Estimates, from a fitted model

ML-estimated direct gap E_g^d [electronvolts]:
Cs2AgBiI5.5Cl0.5: 2.0
CuIn0.8Al0.2Te2 (I-42d): 1.2
Al0.47In0.53P: 2.5
InH: 2.3
NdWN3: 2.1
Ru0.75Co0.25S1.97: 1.4
Eu3Hf2Ag2S8: 1.7
GaP0.99Bi0.01: 2.4